Surrogate-model predictions for possibly hypothetical materials:

* Au-doped Al at 800 K: ML-r²SCAN segregation free energy at grain boundaries (ΔF_seg) -0.43 eV
* Re-doped Ti at 500 K: ML-r²SCAN segregation free energy at grain boundaries (ΔF_seg) -0.44 eV
* As-doped Al at 850 K: ML-r²SCAN segregation free energy at grain boundaries (ΔF_seg) -0.46 eV
* Sc-doped Au at 650 K: ML-r²SCAN segregation free energy at grain boundaries (ΔF_seg) -0.15 eV
* Ru-doped Ni at 800 K: ML-r²SCAN segregation free energy at grain boundaries (ΔF_seg) -0.23 eV
* Ir in Al at 400 K: ML-r²SCAN segregation free energy at grain boundaries (ΔF_seg) -0.63 eV
* Sb in W at 850 K: ML-r²SCAN segregation free energy at grain boundaries (ΔF_seg) -1.80 eV
* Mn-doped Au at 850 K: ML-r²SCAN segregation free energy at grain boundaries (ΔF_seg) -0.05 eV
* Te-doped Cu at 900 K: ML-r²SCAN segregation free energy at grain boundaries (ΔF_seg) -0.91 eV
* I-doped Rh at 900 K: ML-r²SCAN segregation free energy at grain boundaries (ΔF_seg) -1.27 eV
* P-doped Al at 700 K: ML-r²SCAN segregation free energy at grain boundaries (ΔF_seg) -0.57 eV
* N in Al at 650 K: ML-r²SCAN segregation free energy at grain boundaries (ΔF_seg) -0.34 eV
* Mg-doped Mo at 600 K: ML-r²SCAN segregation free energy at grain boundaries (ΔF_seg) -0.52 eV
* Mn-doped Ta at 850 K: ML-r²SCAN segregation free energy at grain boundaries (ΔF_seg) -0.69 eV
* I in Ni at 650 K: ML-r²SCAN segregation free energy at grain boundaries (ΔF_seg) -1.32 eV
* Ru-doped Mo at 850 K: ML-r²SCAN segregation free energy at grain boundaries (ΔF_seg) -0.92 eV
* Pb-doped Ru at 550 K: ML-r²SCAN segregation free energy at grain boundaries (ΔF_seg) -1.02 eV
* Ge in Cu at 550 K: ML-r²SCAN segregation free energy at grain boundaries (ΔF_seg) -0.39 eV
* Al-doped W at 900 K: ML-r²SCAN segregation free energy at grain boundaries (ΔF_seg) -0.53 eV
* O-doped Ti at 550 K: ML-r²SCAN segregation free energy at grain boundaries (ΔF_seg) -0.09 eV
* I in Ag at 800 K: ML-r²SCAN segregation free energy at grain boundaries (ΔF_seg) -0.60 eV
* Fe-doped Cu at 400 K: ML-r²SCAN segregation free energy at grain boundaries (ΔF_seg) -0.16 eV
* B in Al at 700 K: ML-r²SCAN segregation free energy at grain boundaries (ΔF_seg) -0.78 eV
* Ta in Au at 800 K: ML-r²SCAN segregation free energy at grain boundaries (ΔF_seg) -0.15 eV